All results below come from a machine-learned surrogate that estimates what the named method would give; none is a calculation or measurement. Some random noise has been added.

Density functional theory with surrogate r2SCAN puts the interface segregation energy (lowest-energy interface site minus semiconductor bulk site) for one Zr atom in an interstitial position at the plane of contact between La$_2$Ni$_3$ (relaxed from COD 1540869) and silicon(100) (remark: an idealized interface) at -2.12 eV.
Surrogate HSE06 predicts the binding energy Eb (neutral pair from neutral constituents, positive = bound) for the aluminum–iron complex (Al_Si–Fe_i) in zinc blende Si0.5Ge0.5 (an ordered alloy) to be 0.96 eV.
When interstitial Au at the CaAl$_2$/silicon(100) interface (remark: an idealized interface) is treated with surrogate r2SCAN, the segregation energy is -3.36 eV.
[surrogate HSE06] The attachment energy (one extra neutral interstitial joining a neutral cluster, positive if bound) for an extra Mo atom between lattice sites added to a cluster of two Sn substituted next to a vacancy in diamond-cubic germanium is about 1.96 eV.
The surrogate r2SCAN functional places the interfacial segregation energy (energy at the preferred interface site, taking the semiconductor interior as zero) for an extra Cr atom between lattice sites at an interface site in the PdIn/SiGe(100) stack (remark: an idealized interface) at -0.8 eV.
For the pairing energy (neutral pair from neutral constituents, > 0 is attractive) of a pair made of interstitial Ni and a Zn-site vacancy in cubic ZnS, surrogate HSE06 yields 5.5 eV.
[surrogate r2SCAN+rVV10] The relaxed separation energy per unit area for bismuth(0001) deposited over H at an areal density of 3.3 nm^-2 on fluorite-structured cobalt disilicide (110) (remark: this method has passed no lab check, and failed one on pairs that react) is 1.1 J m⁻².
Surrogate r2SCAN+rVV10 predicts the work of separation (relaxed separated slabs minus the joined interface, per unit area, with the impurity on its preferred side) for an overlayer of cadmium(0001) on Al-terminated aluminium diboride-structured aluminum diboride (0001) with a sheet density of 7.4e14 N atoms per cm² at the buried interface (remark: this method has passed no lab check, and failed one on pairs that react) to be about 0.9 J m⁻².
System: the Na-Sr pair (Na_Si–Sr_Si) in zinc blende SiGe (ordered alloy phase); functional: surrogate HSE06; complex binding energy for neutral defects (positive means attraction): 2.34 eV.
The binding energy (positive if they attract) (between neutral defects) for the Hf–Si complex (Hf(Al)–Si(As)) in aluminum arsenide (AlAs), according to surrogate HSE06, is about 2.1 eV.
For an interface holding N at a dose of 1.3e15 cm^-2 between tungsten(110) and rock salt-structured zirconium nitride (001) (remark: not checked against measurements), we find the surrogate r2SCAN relaxed film-substrate work of separation to be 2.73 J m⁻².
For a single Ru adatom and a single Sr atom replacing W on neighbouring sites in tungsten diselenide monolayer, the surrogate HSE06 neutral-pair binding energy is 2.0 eV.
The short answer is that the surrogate HSE06 binding energy (> 0 is attractive) for neutral pair from neutral constituents for carbon substituting for sulfur next to boron at an interstitial site in cubic zinc sulfide is about 5.3 eV.
The surrogate r2SCAN value of the dopant segregation energy for a substitutional Sb atom at the plane of contact between zirconium monogermanide and silicon(111) (remark: an idealized interface) is about -0.99 eV.
Evaluating the separation energy per unit area (after relaxation, impurity kept on the side that minimizes the energy) for iridium(001) deposited over N impurities at 7.1e14 cm⁻² on gallium oxide (100) (β-gallia type) (remark: not checked against measurements) with surrogate r2SCAN gives 0.0 J m⁻².
For reference, the surrogate r2SCAN relaxed work of separation for the chromium(110)/C-terminated tungsten carbide-structured tungsten carbide (0001) boundary decorated with a sheet density of 2.7e14 S atoms per cm² (remark: not checked against measurements) is about 6.3 J m⁻².
Note that the surrogate r2SCAN relaxed work of adhesion for N-terminated tantalum nitride (0001) (tungsten carbide type) covered first with a sheet density of 7.5e14 F atoms per cm² and then with indium(101) (remark: not checked against measurements) is about 1.50 J m⁻².
